1. Y<sub>3</sub>IrO<sub>6</sub> (#148), point defect N<sub>O</sub>: an ML model of the study of a defect (r²SCAN, against HSE06's band edges) (remark: further charges may be stable) defect's formation energy in mid-gap, under the growth that favours it 2.71 eV
2. amorphous (ZnO)<sub>0.659</sub>(In<sub>2</sub>O<sub>3</sub>)<sub>0.176</sub>(HfO<sub>2</sub>)<sub>0.165</sub>: ML-r²SCAN+rVV10 (remark: a learned potential made the glass) formation energy -2.00 eV/atom
3. ordered Ta<sub>0.5</sub>Nb<sub>0.5</sub>Ga<sub>3</sub> (#225): ML-r2SCAN shear modulus 85 GPa
4. Y<sub>5</sub>SbTe<sub>4</sub> (#87), (110) slab: ML-r²SCAN+rVV10 work function 2.95 eV
5. Mn<sub>2</sub>CrNbO<sub>6</sub> (#194): ML-r²SCAN+U mean linear thermal expansion at 300 K 7.0 ppm/K
6. NbPd<sub>9</sub>Bi<sub>2</sub> (#123): ML-r2SCAN shear modulus 41.6 GPa
7. C<sub>8</sub>H<sub>24</sub>SnPSi<sub>2</sub> (#2): ML-r²SCAN+rVV10 predicted band gap 3.74 eV
8. Os(10-10)–monolayer PbI<sub>2</sub> interface: ML-r²SCAN+rVV10 unrelaxed work of separation 0.85 J/m²